# Learned estimates of DFT results for possibly hypothetical materials (not calculations)

With ML-r2SCAN, we obtain for CsTa18Ge9O6 (space group P-31m) an energy of formation of -0.95 eV per atom.
With ML-r²SCAN+rVV10, we obtain for the (010) surface plane of Co7Pt3 (space group C2/m) a surface energy of 2.58 J/m².